Estimated by a model fitted to DFT

{"formula": "GaP", "sg": "F-43m", "case": "+1 state of Zr in interstitial configuration, zinc-blende", "xc": "ML-estimated HSE06", "migration energy [eV]": 1.98}
{"formula": "4H-SiC", "case": "interstitial Ta atoms in the +2 charge state", "xc": "ML-estimated r2SCAN", "energy barrier for diffusion (excluding formation) [eV]": 2.18}
{"formula": "ZnSe", "case": "interstitially diffusing Pt, q = +1, zinc-blende", "xc": "estimated HSE06", "diffusion barrier [eV]": 0.41}
{"formula": "In2O3", "sg": "Ia-3", "case": "vacancy-assisted Mn on In sites (with V_In) in charge state -2, bixbyite", "xc": "ML-r2SCAN", "migration barrier [eV]": 2.24}